Predictions of a model fitted to DFT for known or invented materials:

When C10H11Cl5Ge2Re (space group P21/m) is calculated with ML-r2SCAN+rVV10, the density-of-states mass md* for holes is 8 m₀.
When Sr2YNbO6 (strontium yttrium niobate) (space group I4/m, tetragonal) is calculated with ML-r2SCAN + spin-orbit coupling, the energy separation of the spin-split conduction bands is 0 meV.
We ran ML-DFT (r2SCAN) on BaLaMo2N2 (space group P-4m2) and found that its abs. cross section per particle volume (small sphere in water, 400–700 nm) is 17 μm²/μm³.
We ran ML-r2SCAN + spin-orbit coupling on BeSnP2 (beryllium tin phosphide) (space group Pna2_1, orthorhombic) and found that its energy separation of the spin-split conduction bands is 0 meV.